Surrogate-model predictions (not simulated directly):

[ML-r2SCAN+rVV10] C16H15N3O2 in Cc: hole effective mass = 10.4 m0
[ML-r2SCANh] KTaO2 in P63/mmc: electronic dielectric constant = 6.88